Output of a DFT surrogate for real and hypothetical materials (not simulated directly).

* amorphous Hf62Te38 oxide: ML-r2SCAN+rVV10 (remark: a learned potential made the glass) mean coordination of the cations 5.44
* amorphous In65Ga26W9 oxide: ML-r2SCAN+rVV10 (remark: a learned potential made the glass) mean coordination of the cations 5.36